Surrogate-model predictions

ML-estimated r2SCAN+rVV10 predicts that the interface between Rh(001) and BiOCl(001) (remark: this method failed a lab check: a work of adhesion's change between two substrates) has an ideal work of separation (W_sep) of 0.78 J/m². ML-estimated r2SCAN+rVV10 gives TbMg(111) covered by Ti2GaN(10-11) a separation work of 2.39 J/m². ML-estimated r2SCAN+rVV10 gives ZrSi(001) covered by Nb3Te(111) a separation work of 3 J/m². ML-estimated r2SCAN+rVV10 predicts that R-3m Sb2Te2Se(0001) on R-3 YI3(0001) has a separation work of 0.22 J/m². ML-estimated r2SCAN+rVV10 gives Cs2SnCl6(110) covered by Na2Te(110) a separation work of 0.24 J/m². ML-estimated r2SCAN+rVV10 predicts that Fm-3m NaBr(110) on Fd-3m MgAl2O4(110) has a separation work of 0.73 J/m². ML-estimated r2SCAN+rVV10 gives Pnma IrSi(010) on P213 CoSi(110) a separation work of 3.16 J/m². ML-estimated r2SCAN+rVV10 predicts that P63/mmc Hf(0001) on P-3m1 MgBr2(0001) (remark: this method failed a lab check: work of separation) has a separation work of 0.29 J/m². ML-estimated r2SCAN+rVV10 gives LaInO3(100) covered by NiAl(110) (remark: this method failed a lab check: work of separation) a separation work of 1.68 J/m². ML-estimated r2SCAN+rVV10 gives Os(0001) on LaScO3(100) (orthorhombic perovskite structure) (remark: this method failed a lab check: a work of adhesion's change between two substrates) an ideal work of separation (W_sep) of 1.65 J/m². ML-estimated r2SCAN+rVV10 predicts that CaCN2(01-12) covered by Ir(111) (remark: this method failed a lab check: work of separation) has a separation work of 1.1 J/m². ML-estimated r2SCAN+rVV10 gives SrSnO3(010) covered by AuSn(10-10) (remark: this method failed a lab check: work of separation) a separation work of 1.19 J/m². ML-estimated r2SCAN+rVV10 gives cubic ZrO2(110) covered by β-Co(100) (remark: this method failed a lab check: work of separation) a separation work of 1.68 J/m². ML-estimated r2SCAN+rVV10 gives FeSe2(010) covered by TaSb2(10-1) (remark: this method failed a lab check: work of separation) a separation work of 1.69 J/m². ML-estimated r2SCAN+rVV10 predicts that BAs(100) covered by LaTe(100) (remark: this method failed a lab check: work of separation) has a separation work of 1.67 J/m². ML-estimated r2SCAN+rVV10 gives CaHBr(001) covered by Zr3GeO8(001) a separation work of 0.27 J/m². ML-estimated r2SCAN+rVV10 gives Sc2O2S(0001) covered by SrCaSi(001) a separation work of 0.76 J/m². ML-estimated r2SCAN+rVV10 predicts that R-3m NaHF2(01-12) on I4/mmm Ca4Bi2O(001) has a separation work of 0.57 J/m². ML-estimated r2SCAN+rVV10 predicts that Mg(0001) covered by LaPb3(100) has a separation work of 1.2 J/m². ML-estimated r2SCAN+rVV10 gives MgTa2O6(100) covered by Ti3AlN(100) (remark: this method failed a lab check: work of separation) a separation work of 1.53 J/m². ML-estimated r2SCAN+rVV10 gives Sr(111) on MoC(10−10) (tungsten carbide structure) (remark: this method has passed no lab check, and failed one on pairs that react) an ideal work of separation (W_sep) of 2.47 J/m². ML-estimated r2SCAN+rVV10 predicts that hexagonal Si3N4(10-10) covered by Ca2Ge(001) has a separation work of 2.85 J/m². ML-estimated r2SCAN+rVV10 predicts that the interface between Ga(010) and ZnTiO3(10−14) (remark: this method failed a lab check: a work of adhesion's change between two substrates) has an ideal work of separation (W_sep) of 0.85 J/m². ML-estimated r2SCAN+rVV10 gives ε-GaSe(0001) covered by Sr3V2O8(0001) a separation work of 0.3 J/m².